# ML estimates for possibly hypothetical materials

crystal & space group & case & theory & result \\
\hline
Y2Hf3O9 & Cm & - & ML-r²SCAN & Young's modulus 237 GPa \\
Sr3Sn2P4 & C2/c & - & ML-r²SCAN+rVV10 shifted to the HSE06 gap & onset of direct absorption at 1 per μm 1.7 eV \\
NdMgNi4 & F-43m & - & ML-r²SCAN & interband ε2 (0.5 eV) 69 \\
Rb2ZnTe2 & Ibam & (010) surface & ML-r²SCAN+rVV10 & tensile surface stress averaged over directions 0.2 N/m \\
TlCd2Sn2As3 & P-3m1 & - & ML-r²SCAN+rVV10 & cohesive energy 2.7 eV/atom \\
Co3Hf6Sc2YZr6 & #183 & - & ML-r²SCAN & reflectance (450 nm) 54 % \\
Pbcn W2C(111) on I4/mmm Ba4As2O(001) & - & - & ML-r²SCAN+rVV10 & interface dipole 2.1 eV \\
B4LaO12Y3 & #229 & - & ML-HSE06 & volume 12 Å³/atom \\